Estimates from a network trained on simulations for possibly hypothetical materials:

[ML-DFT (r2SCAN)] SrV2O6 (C222): estimated logarithmic volume derivative of the minimum direct bandgap = 0.3 eV
[ML-r2SCAN+rVV10] ScBi2Te3AsO4 (C2/c): estimated logarithmic volume derivative of the minimum direct bandgap = 2.1 eV
[ML-r2SCAN+U+rVV10] CrMnO2F6 (P-1): estimated logarithmic volume derivative of the minimum direct bandgap = -0.3 eV
[ML-r2SCAN+U] LaPO4 (Pnma): estimated logarithmic volume derivative of the minimum direct bandgap = -6.3 eV
[ML-r2SCAN+rVV10] Ni9H10AsO12La (P-1): estimated logarithmic volume derivative of the minimum direct bandgap = -0.7 eV
[ML-DFT (r2SCAN)] Cs3Sb2(NO3)3Cl6 (Ama2): estimated logarithmic volume derivative of the minimum direct bandgap = 1.8 eV
[ML-DFT (r2SCAN)] BaTi2SnO6 (Amm2): estimated logarithmic volume derivative of the minimum direct bandgap = 3.6 eV
[ML-DFT (r2SCAN)] Li2BiSbO6 (P222_1): estimated logarithmic volume derivative of the minimum direct bandgap = -4.3 eV